Neural-network predictions for materials that may not exist

Li3Ge9B36C (No. 160) | ML-r²SCAN (remark: without LO-TO splitting) | highest zone-center phonon frequency 1114 cm-1
K2SrP4O12 (No. 82), Ba on the K site (Ba_K), in the growth environment that most promotes this defect | ML-r2SCAN with HSE06 band edges (remark: further charges may be stable) | formation energy with Fermi level in mid gap 0.2 eV
Sc2CrSi4Ru3 (No. 38) | ML-r²SCAN | shear modulus 88 GPa
CoAl(110)/orthorhombic perovskite-structured NaTaO3(120) stack | ML-r2SCAN+rVV10 (remark: this method failed a lab check) | work of separation 1.0 J/m²
Pt2Si/AlP(001) | ML-r²SCAN | interface energy 0.7 J/m²
Sr2GdCu2AlO7 (No. 46) | ML-r²SCAN | hole mass 0.7 m_e
a-GaGeSeS (atomic ratio Ga:Ge:Se:S = 8:14:31:47) | ML-r2SCAN+D3 (remark: a learned potential made the glass) | formation energy -0.2 eV/atom
a-SiO2/(Pb,Cs)Ox/a-HfO2 (Pb:Cs = 75:25 in the interlayer) | ML-r²SCAN (remark: a learned potential made the glass; this method failed a lab check; the HfO2 is largely crystalline) | threshold shift -1.33 V